Predictions of a model fitted to DFT for materials that may not exist:

[ML-r2SCAN+D3] melt-quenched amorphous Ge–As (15 at.% Ge and 85 at.% As) (remark: a learned potential made the glass): predicted band gap (tail states excluded) = 1.38 eV
[ML-r²SCAN] melt-quenched amorphous silicon lanthanum aluminum oxide (La/(Si+La+Al) = 0.1, Al/(Si+La+Al) = 0.07) (remark: a learned potential made the glass): predicted band gap Eg including band-tail states = 4.56 eV
[ML-HSE06] melt-quenched amorphous Si-Al-O-N (cation ratio Si:Al = 72:28, N/(N+O) = 0.37) (remark: a learned potential made the glass): predicted band gap Eg including band-tail states = 4.63 eV
[ML-HSE06] amorphous As80Ta20 oxynitride with 38% N (remark: a learned potential made the glass): predicted band gap Eg including band-tail states = 2.95 eV
[ML-r²SCAN] melt-quenched amorphous silicon strontium yttrium oxide (Sr/(Si+Sr+Y) = 0.12, Y/(Si+Sr+Y) = 0.06) (remark: a learned potential made the glass): predicted band gap Eg including band-tail states = 4.55 eV
[ML-r²SCAN] amorphous Cd62Si30Y8 oxynitride with 8% N (remark: a learned potential made the glass): predicted band gap Eg including band-tail states = 2.51 eV
[ML-HSE06] melt-quenched amorphous Si-Y-O-N (cation ratio Si:Y = 88:12, N/(N+O) = 0.32) (remark: a learned potential made the glass): predicted band gap Eg including band-tail states = 4.58 eV
[ML-r²SCAN] melt-quenched amorphous SiMgTiOx (Si:Mg:Ti = 47:35:18) (remark: a learned potential made the glass): predicted band gap Eg including band-tail states = 3.18 eV